Surrogate-model predictions for real and hypothetical materials (not simulated directly)

## film of InBi on SiGe(110)
ML-DFT-r2SCAN results
interfacial energy γ: 0.6 J/m^2